Estimates, from a fitted model

# ML-estimated transverse velocity [km·s⁻¹]; ML-estimated heat conductivity [W/(m K)]; ML-estimated Debye temperature [kelvins]; ML-estimated shear modulus [GPa]
TiZnB₂Sb₂ = 3.20 22 367 65
cobalt iron oxide (Co₀.₄Fe₂.₆O₄) = 3.62 6.9 539 64
KAlMo2O8 = 2.64 2.9 340 23.1
titanium manganese carbide (Ti₂MnC) = 4.10 20 535 88
Y₂Ca₂SiO₇ = 4.01 2.7 543 66
potassium calcium bromide (K₃CaBr₅) = 1.70 1.2 171 8.4
ZrMnMo intermetallic = 2.62 13 334 59
Cd2SiSnP4 = 2.79 5.0 323 35.3
potassium rubidium zinc antimonide (K₈Rb₁.₈Zn₁₆.₂Sb₂₈) = 1.89 1.2 196 17.5